Machine-learning estimates for materials that may not exist (not calculations):

| compound | symmetry | functional | universal anisotropy index |
|---|---|---|---|
| Ti4InC2Se | #187 | ML-r2SCAN meta-GGA | 0.0200 |
| Y4LaSe5 | Pmmn | ML-r2SCAN meta-GGA | 3.1 |
| ScMg12 | #139 | ML-r2SCAN meta-GGA | 0.192 |
| RuPoSe | Pca21 | ML-r2SCAN meta-GGA | 0.247 |
| Ba6K2Zn | #69 | ML-r²SCAN+rVV10 | 1.33 |
| Ti8SiGe7P4Se4 | Pmm2 | ML-r2SCAN meta-GGA | 0.29 |
| Li5Zn2GaN4 | #82 | ML-r2SCAN meta-GGA | 0.32 |
| La5AsS4 | P63mc | ML-r2SCAN meta-GGA | 1.01 |
| Ge3Se4 | #227 | ML-r2SCAN meta-GGA | 1.11 |
| AcBr2 | #194 | ML-r²SCAN+rVV10 | 1.61 |
| SrCaPd | P21/c | ML-r2SCAN meta-GGA | 0.66 |
| UAsSb | #129 | ML-r2SCAN meta-GGA | 0.40 |
| Ca4(CN2)N2 | Pnma | ML-r2SCAN meta-GGA | 0.87 |
| Sr6NiSe5 | #12 | ML-r2SCAN meta-GGA | 0.69 |
| BaCo12O19 | #194 | ML-r²SCAN+U | 0.053 |
| Ba2AlVO6 | #225 | ML-r2SCAN meta-GGA | 0.77 |
| CaZn2F6 | #12 | ML-r2SCAN meta-GGA | 1.92 |
| CrPd15Sn4 | P4/mmm | ML-r2SCAN meta-GGA | 0.62 |
| PuNi3-type NdIr3 | - | ML-r2SCAN meta-GGA | 0.86 |
| Zn4Ga9NiPt8Rh2 | P2/m | ML-r2SCAN meta-GGA | 0.65 |
| CrIn3Ni15Rh5 | #8 | ML-r2SCAN meta-GGA | 0.42 |
| Ca6Ga4Ag2Sn11B3Rh12 | #99 | ML-r2SCAN meta-GGA | 0.222 |
| CeCoSn3Pd22 | P4/nmm | ML-r2SCAN meta-GGA | 0.76 |
| Mg2Sc3In6Ga5 | #5 | ML-r2SCAN meta-GGA | 0.31 |